Learned estimates of DFT results for known or invented materials (not simulated directly).

Compound & Space group & System & Functional & Result \\
\hline
C₁₀H₈Cl₂CuN₂ & No. 2 & - & ML-r²SCAN+rVV10 & electron band mass 17.9 m_0 \\
ScMg2Cu9 & R-3m & - & ML-DFT-r2SCAN & B_0 118 GPa \\
F4̄3m ZrCoBi (110) on top of Fm3̄m barium oxide (100), fit 2 & - & - & ML-r²SCAN+rVV10 with HSE06 band edges & valence band offset of the film with respect to the substrate 2.44 eV \\
Ca₂Eu₂SnO₅ & No. 166 & - & ML-DFT-r2SCAN & modulus of rigidity 59 GPa \\
Si₅C₂P₄(101̄0) surface & No. 185 & - & ML-DFT-r2SCAN & ionization energy 5.33 eV \\
Be₅PtTe₆ & No. 115 & - & ML-r²SCAN, quasi-harmonic to first order & mean linear thermal expansion coefficient at 300 K from r2SCAN 7.2 ×10⁻⁶ K⁻¹ \\
ZrMoP2 & Pnma & (100) surface & ML-DFT-r2SCAN & work function φ 4.50 eV \\
P3̄m1 BaMg₂Sb₂ (101̄1) on top of I4̄2d silver gallium sulfide (101) & - & - & ML-r²SCAN+rVV10 with HSE06 band edges & valence band offset of the film with respect to the substrate 1.29 eV \\